Properties predicted by machine learning (not first-principles results)

[ML-r²SCAN] Er2Ni(SO4)2(SnO3)2 in P-1, at 300 K: isotopically pure lattice thermal conductivity = 2.16 W/m-K
[ML-r2SCAN+rVV10] Be8Bi in #2: estimated VBM–CBM gap = 0.00 eV
[ML-r2SCAN+rVV10] non-crystalline (ZnO)0.789(In2O3)0.081(WO3)0.13 (remark: a learned potential made the glass): formation energy relative to the pure elements = -1.73 eV/atom
[ML-r2SCAN+rVV10] AlGaP2 in #20: average linear thermal expansion coefficient at 300 K = 4.1 ppm/°C